Estimates from a network trained on simulations for possibly hypothetical materials:

formula  space group  functional  largest phonon band gap [1/cm]
BaNd2Ga2O7  P42/mnm  ML-r2SCAN meta-GGA  15
Mo3LaLiO8  P3m1, No. 156  ML-r2SCAN+U  28